| Compound | Symmetry | Theory | Remark | Result |
|---|---|---|---|---|
| indium magnesium tin aluminum oxide glass (In0.42Mg0.29Sn0.23Al0.06O1.47) | - | ML-r²SCAN+rVV10 | a learned potential made the glass | E_form -2.12 eV/atom |
| CaLaON glass (36.2 at.% Ca, 13.4 at.% La, 38.8 at.% O and 11.6 at.% N) | - | ML-r²SCAN | a learned potential made the glass | static relative permittivity 18.8 |
| Lu5Re2C7(113) slab | Cmmm, #65 | an ML model of the study of adsorption in HSE06+D4 (starting from r²SCAN's structures) | - | E_ads(H) from HSE06+D4 -1.16 eV |
| CaCrIn5 | P4/mmm, #123 | ML-r²SCAN | - | plasma frequency 4.70 eV |
| RbBaTaS4 | P21/m, #11 | ML-r²SCAN+rVV10 | - | estimated E_g 2.92 eV |
| Bi2SnPtO6 | R3, #146 | ML-HSE06 | without LO-TO splitting | maximum zone-center phonon frequency (no LO-TO splitting) 644 cm⁻¹ |
| CaLaRh2 | P4/mmm | ML-r²SCAN | - | modulus of rigidity 28.8 GPa |
| Mg4In2SiAg2Se11 | C2/m, #12 | ML-r²SCAN+rVV10 | - | E_form -0.83 eV/atom |
| Pt3Sb4(100) slab | C2/m, #12 | ML-r²SCAN | - | work function 4.68 eV |
| ZnSe1−xTex (x = 0.5625)/HgxMg1−xTe (x = 0.5625) heterostructure on a (001) Zn0.125Cd0.875Se substrate | - | ML-HSE06 with spin–orbit coupling | this method failed a lab check | valence band offset ΔE_v (positive if lower in the second layer) -0.39 eV |
| FeAl2 | I4/mmm, #139 | ML-r²SCAN | without LO-TO splitting | maximum zone-center phonon frequency (no LO-TO splitting) 464 cm⁻¹ |
| 1L-ZrNCl on a Rh(111) electrode | - | ML-r²SCAN+rVV10 with HSE06 band edges | this method failed a lab check | E_c − E_F at the interface 0.25 eV |